Rough figures, taken from calculations and perturbed at random

[approximate DFT-HSE06] alpha-SnO (space group P4/nmm), Y on Sn's site next to Y on Sn's site: binding energy Eb (neutral pair from neutral constituents, > 0 is attractive) = 0.51 eV
[approximate DFT-HSE06] cubic indium sesquioxide, nearest-neighbor W(In)–Al(In) pair: binding energy Eb (neutral pair from neutral constituents, > 0 is attractive) = 0.12 eV
[approximate DFT-HSE06] diamond-cubic Ge (space group Fd-3m), P on Ge's site next to S on Ge's site: binding energy Eb (neutral pair from neutral constituents, > 0 is attractive) = 0.91 eV
[approximate DFT-HSE06] wurtzite GaN (space group P63mc), In on Ga's site next to Si on Ga's site: binding energy Eb (neutral pair from neutral constituents, > 0 is attractive) = 0.83 eV